Output of a DFT surrogate for materials that may not exist:

ML-r2SCAN+rVV10 run on Ag2MnAlCu4 (space group I-4) finished: figure of merit ρ_0λ = 12.4 ×10⁻¹⁶ Ω m²
ML-r²SCAN run on Ba2Rh4GeAl3 (space group P-4m2) finished: figure of merit ρ_0λ = 19.8 ×10⁻¹⁶ Ω m²
ML-r²SCAN run on CrIr3Pd2Rh3 (space group C2/m) finished: figure of merit ρ_0λ = 8.4 ×10⁻¹⁶ Ω m²
ML-r²SCAN run on Ba4Tm3Sc4Ti3 (space group Pmmn) finished: figure of merit ρ_0λ = 48.3 ×10⁻¹⁶ Ω m²
ML-r²SCAN run on Ba2Pt3CuSn4 (space group P-4m2) finished: figure of merit ρ_0λ = 16.9 ×10⁻¹⁶ Ω m²
ML-r²SCAN run on TlTi5O8 (space group C2/m) finished: figure of merit ρ_0λ = 62.2 ×10⁻¹⁶ Ω m²
ML-r²SCAN run on CaAu6Fe4 (space group P4mm) finished: figure of merit ρ_0λ = 16.7 ×10⁻¹⁶ Ω m²
ML-r2SCAN+rVV10 run on AgSn3Au4 (space group I4/mmm) finished: figure of merit ρ_0λ = 10.0 ×10⁻¹⁶ Ω m²
ML-r²SCAN run on Ta4MgZr2S (space group P-6m2) finished: figure of merit ρ_0λ = 17.8 ×10⁻¹⁶ Ω m²
ML-r²SCAN run on IrPtBe4 (space group F222) finished: figure of merit ρ_0λ = 15.0 ×10⁻¹⁶ Ω m²
ML-r²SCAN run on CePt2B (space group P6222) finished: figure of merit ρ_0λ = 31.9 ×10⁻¹⁶ Ω m²
ML-r²SCAN run on Sc3Cu2Co4 (space group Pnma) finished: figure of merit ρ_0λ = 24.0 ×10⁻¹⁶ Ω m²
ML-r²SCAN run on Sr2Mg3Ga22BiPd3 (space group P4) finished: figure of merit ρ_0λ = 18.4 ×10⁻¹⁶ Ω m²
ML-r²SCAN run on Ba3Cu4Ge4 (space group Immm) finished: figure of merit ρ_0λ = 21.9 ×10⁻¹⁶ Ω m²
ML-r²SCAN run on Ca6MgAl2 (space group Immm) finished: figure of merit ρ_0λ = 34.4 ×10⁻¹⁶ Ω m²
ML-r2SCAN+rVV10 run on In4PbTe5 (space group I4/mmm) finished: figure of merit ρ_0λ = 17.2 ×10⁻¹⁶ Ω m²
ML-r²SCAN run on La32SnGe7Bi8 (space group C2/c) finished: figure of merit ρ_0λ = 44.9 ×10⁻¹⁶ Ω m²
ML-r²SCAN run on VRhPd2 (space group P4/mmm) finished: figure of merit ρ_0λ = 9.3 ×10⁻¹⁶ Ω m²
ML-r²SCAN run on Mg4Ge5Zn (space group P4/mmm) finished: figure of merit ρ_0λ = 8.7 ×10⁻¹⁶ Ω m²
ML-r²SCAN run on Zr18AlZn4Rh (space group P4/mmm) finished: figure of merit ρ_0λ = 17.7 ×10⁻¹⁶ Ω m²
ML-r²SCAN run on Sc3Pt8Sn (space group R3m) finished: figure of merit ρ_0λ = 19.6 ×10⁻¹⁶ Ω m²
ML-r²SCAN run on MgCuSn (space group Pbcm) finished: figure of merit ρ_0λ = 14.1 ×10⁻¹⁶ Ω m²
ML-r²SCAN run on Mo2Ni9Pt (space group P4/mmm) finished: figure of merit ρ_0λ = 15.9 ×10⁻¹⁶ Ω m²
ML-r2SCAN+rVV10 run on Sr2PdGaP (space group P21/m) finished: figure of merit ρ_0λ = 30.9 ×10⁻¹⁶ Ω m²